# Output of a DFT surrogate for possibly hypothetical materials (not simulated directly)

* Ca7CdSi7GeAs8P8 (I212121): ML-r²SCAN electronic permittivity 10